| compound | method | remark | gate threshold voltage shift [V] |
|---|---|---|---|
| amorphous SiO<sub>2</sub>–HfO<sub>2</sub> dielectric stack whose Na–W–O interlayer contains 3.6×10¹⁴ cations per square centimetre (50% Na and 50% W) | ML-r2SCAN | a learned potential made the glass; this method failed a lab check; the HfO2 is largely crystalline | -1.008 |
| amorphous SiO<sub>2</sub>–HfO<sub>2</sub> dielectric stack incorporating a layer of Ra–Zr–O with cation fractions of 50% Ra and 50% Zr | ML-r2SCAN | a learned potential made the glass; this method failed a lab check; the HfO2 is largely crystalline | -0.739 |
| amorphous SiO2/HfO2 with an oxide layer of 75% Yb and 25% Be | ML-r2SCAN | a learned potential made the glass; this method failed a lab check; the HfO2 is largely crystalline | -0.227 |
| amorphous SiO2/HfO2 with an oxide layer of 75% Pa and 25% V | ML-r2SCAN | a learned potential made the glass; this method failed a lab check; the HfO2 is largely crystalline | -0.258 |
| amorphous SiO2/HfO2 with an oxide layer of 75% Nb and 25% Te | ML-r2SCAN | a learned potential made the glass; this method failed a lab check; the HfO2 is largely crystalline | -0.476 |
| amorphous SiO<sub>2</sub>–HfO<sub>2</sub> dielectric stack incorporating a layer of Be–Ti–O with cation fractions of 50% Be and 50% Ti | ML-r2SCAN | a learned potential made the glass; this method failed a lab check; the HfO2 is largely crystalline | 0.030 |
| amorphous SiO<sub>2</sub>–HfO<sub>2</sub> dielectric stack incorporating a layer of Dy–Lu–O with cation fractions of 50% Dy and 50% Lu | ML-r2SCAN | a learned potential made the glass; this method failed a lab check; the HfO2 is largely crystalline | -0.309 |
| amorphous SiO<sub>2</sub>–HfO<sub>2</sub> dielectric stack incorporating a layer of B–Ge–O with cation fractions of 75% B and 25% Ge | ML-r2SCAN | a learned potential made the glass; this method failed a lab check; the HfO2 is largely crystalline | -0.151 |
| amorphous SiO<sub>2</sub>–HfO<sub>2</sub> dielectric stack incorporating a layer of Ga–Tl–O with cation fractions of 75% Ga and 25% Tl | ML-r2SCAN | a learned potential made the glass; this method failed a lab check; the HfO2 is largely crystalline | -0.350 |
| amorphous SiO2/HfO2 with an oxide layer of 75% Ga and 25% V | ML-r2SCAN | a learned potential made the glass; this method failed a lab check; the HfO2 is largely crystalline | 0.076 |
| amorphous SiO<sub>2</sub>–HfO<sub>2</sub> dielectric stack incorporating a layer of Sm–Sc–O with cation fractions of 50% Sm and 50% Sc | ML-r2SCAN | a learned potential made the glass; this method failed a lab check; the HfO2 is largely crystalline | -0.330 |
| amorphous SiO2/HfO2 with an oxide layer of 75% Th and 25% La | ML-r2SCAN | a learned potential made the glass; this method failed a lab check; the HfO2 is largely crystalline | -0.457 |